Approximate values: calculated results with some random noise added.

When a Σ27(552) grain boundary in W (structure 2) with F substituted at the loose site and H at the tight site is treated with approximate r2SCAN (Ansatz, on a learned potential's structure, mesh ang: 32, spin orbit: True), the ΔE_seg per defect is about -0.4 eV.
Next is the Cu Σ3(110) twist GB containing a monovacancy on the small-volume site, where approximate DFT (r2SCAN) puts the ΔE_seg per defect at about -1.01 eV.
If you need the ΔE_seg per defect for a Σ5(210) grain boundary in Cu with C at interstitial site 2 (2-fold supercell), approximate r2SCAN (VASP, on a learned potential's structure, cutoff ev: 450, mesh ang: 32) gives about -0.88 eV.
Note that the approximate r2SCAN (Ansatz, on a learned potential's structure, mesh ang: 24, spin orbit: True) ΔE_seg per defect for a Σ3(112) GB in W with P segregated to the large-volume substitutional site is about -1.15 eV.
As for a Σ5(310) Mo GB with S_Mo at the loose site in a cell enlarged by a factor of 2, the ΔE_seg per defect with approximate DFT (r2SCAN) comes out at about -1.65 eV.
Evaluating the ΔE_seg per defect for the Σ5(210) boundary of molybdenum with both its expanded and its compressed atomic site left vacant with approximate LDA (VASP, on a learned potential's structure) gives -2.29 eV.
[approximate DFT (r2SCAN)] The ΔE_seg per defect for a (20-21) GB in Ru with O and C interstitials at sites 1 and 3, respectively, and O substituting for Ru at the expanded site is about -1.23 eV.
